ML-r²SCAN+rVV10 predicts that monolayer MoSe$_{2}$ in contact with NiSi$_{2}$(110) has a rigid work of separation of 0.4 J/m2.

ML-r2SCAN gives In2SbP in I-42d an ion-clamped dielectric constant (r²SCAN) of 13.

ML-r²SCAN+rVV10 with HSE06 band edges gives a cubic ZrIr$_{3}$(110)/hexagonal Si$_{3}$N$_{4}$(10$\bar{1}$0) stack (remark: this method failed a lab check) an n-SBH of 3.6 eV.

ML-r²SCAN+rVV10 with HSE06 band edges predicts that a Co atom occupying a Cd lattice site in ordered Mg$_{0.25}$Cd$_{0.5}$Zn$_{0.25}$Se in No. 82 (under the most favorable growth conditions for the defect) (remark: further charges may be stable) has an energy of defect formation with the Fermi level at the gap centre of 0.2 eV.